Estimates from a network trained on simulations for possibly hypothetical materials (not first-principles results).

Task: estimate the ML-DFT-r2SCAN result for an amorphous SiO₂/HfO₂ stack with an oxide layer whose cations are 75% tin and 25% carbon (remark: a learned potential made the glass; this method failed a lab check; the HfO2 is largely crystalline).
Answer: threshold shift -0.082 V

Q: What does ML-r2SCAN+rVV10 give for monoclinic SnTe₅ [No. 5]?
A: The shear modulus is 13.5 GPa.

Task: estimate the ML-DFT-r2SCAN result for tetragonal Mg₁₂In₄CuAg₂Ir₃ [No. 87].
Answer: predicted band gap 0.00 eV

Task: estimate the ML-DFT-HSE06 result for orthorhombic SiMnCdO₄ [No. 74].
Answer: predicted band gap 2.29 eV

Task: estimate the ML-r2SCAN+rVV10 with HSE06 band edges result for the As(0001)–InSe monolayer interface (remark: this method failed a lab check).
Answer: electron barrier 0.51 eV

Task: estimate the ML-DFT-r2SCAN result for amorphous Al₂₂.₉Ti₉.₂La₆.₁O₆₁.₈ (remark: a learned potential made the glass).
Answer: static dielectric constant 15.1

Q: What does ML-r2SCAN, quasi-harmonic to first order give for tetragonal (ClF₆)(BF₄) [No. 85]?
A: The mean linear thermal expansion at 300 K by r2SCAN is 35.3 10⁻⁶/K.

Task: estimate the ML-r2SCAN, with HSE06's ε∞ result for trigonal SrRhUO₆ [No. 149].
Answer: static dielectric constant 14.7